Machine-learning estimates, not calculations

Crystal & Method & Remark & Interfacial work of separation [J/m^2] \\
\hline
RuO₂(110)/MgPSe₃(0001) junction & surrogate r2SCAN+rVV10 & this method failed a lab check: work of separation & 0.45 \\
Cu₂CdGeTe₄(001)/ScN(100) junction & surrogate r2SCAN+rVV10 & - & 0.92 \\
GaAs(110)/SrTiN₂(001) junction & surrogate r2SCAN+rVV10 & - & 0.71 \\
Sr₃GeO(100)/cubic SrZrO₃(110) junction & surrogate r2SCAN+rVV10 & - & 0.76 \\
CuZn(110)/NbB(010) stack & surrogate r2SCAN+rVV10 & this method has passed no lab check, and failed one on pairs that react & 3.43 \\
Pb(110)/Sr₄P₂O(101) junction & surrogate r2SCAN+rVV10 & this method failed a lab check: work of separation & 0.92 \\
Pbcn W2C(111) on Pbcn Mo2C(010) & surrogate r2SCAN+rVV10 & - & 5.22 \\
Rh(110)/Pt₃Si(110) junction & surrogate r2SCAN+rVV10 & - & 3.97 \\
NiS(022̄1)/CoAl(110) junction & surrogate r2SCAN+rVV10 & - & 2.48 \\
P63/mmc MnSb(10-10) on Pm-3m Ni3Si(100) & surrogate r2SCAN+rVV10 & - & 2.89 \\
TaB₂(101̄2)/CuCl(110) junction & surrogate r2SCAN+rVV10 & this method failed a lab check: work of separation & 2.03 \\
Pd₇Se₄(110)/RuAs₂(001) junction & surrogate r2SCAN+rVV10 & this method failed a lab check: work of separation & 2.42 \\
Sb₂Se₃(100)/SrTiN₂(001) junction & surrogate r2SCAN+rVV10 & - & 0.48 \\
ScSb(100)/HfN(100) junction & surrogate r2SCAN+rVV10 & - & 1.37 \\
Pm-3n Nb3Sn(111) on Fm-3m LuS(100) & surrogate r2SCAN+rVV10 & - & 2.17 \\
Sr(111) on TiAl-ended Ti3AlN(001) (antiperovskite structure) & surrogate r2SCAN+rVV10 & this method has passed no lab check, and failed one on pairs that react & 1.41 \\